Estimates, from a fitted model

ML-estimated thermal conductivity [W/(cm K)]:
Ca2.4La1.6Bi3 = 0.0136
RbPdCl3 = 0.0123
Ba3 Hf2 S7 = 0.0096
Cd3 Fe3 Te7 Tl2 = 0.0093
Mg2In2Te5 = 0.0152
Cs2 I3 Rb1 = 0.0079
RbAg2Cl3 = 0.00270
Ge1 O4 Sn1 = 0.369
LaNbS4 = 0.0131
Ba1 Ga2 Si1 Te6 = 0.0062
H2 O2 Sr1 = 0.081
B4 S13 Tl12 = 0.0055
Cu0.34Zr0.34Ag0.3GaTe2 = 0.0106
ScPt0.82Co0.18Sb = 0.0426
Cd1 K1 Sb1 = 0.0164
AlN0.97Sb0.03 = 0.427
Eu1 Te4 Y2 = 0.0107
Br1 O1 = 0.0215
Li2YYbF8 = 0.0294
Bi1 Mn2 = 0.0371
K2 Rb1 Se4 Ta1 = 0.0074
Er2 Mo1 = 0.108
Dy1 Te6 Tl9 = 0.00434
K12 Mg9 S20 Ta2 = 0.0121
Ag3PbS3.88Se0.12 = 0.00499
Ag1 Cr1 Te2 = 0.0064
Br1 Co1 Sn1 = 0.0198
Nd2FeSbS0.05O6.95 = 0.0284
Cd0.5In2.07Al0.18Ag0.25Te4 = 0.0072
Br2 Co2 Lu2 O11 Sb4 = 0.0180
Cu1 Eu2 Te3 = 0.0121
Er2 Pr2 S21 Si6 Y2 = 0.0097